{"compound": "Ca₃Al₅Si₃Tc₃Ni", "space_group": "C2/m, No. 12", "method": "ML-r2SCAN", "free-carrier plasma frequency [eV]": 2.7}
{"compound": "Ti₄Mo₂C₃Sb₃", "space_group": "C2/c, No. 15", "method": "ML-r2SCAN", "free-carrier plasma frequency [eV]": 3.0}
{"compound": "Ti₅ZnSn₃", "space_group": "P6₃/mcm, No. 193", "method": "ML-r2SCAN", "free-carrier plasma frequency [eV]": 2.3}
{"compound": "Ta4VMo", "space_group": "P4/mmm", "method": "ML-r2SCAN", "free-carrier plasma frequency [eV]": 4.9}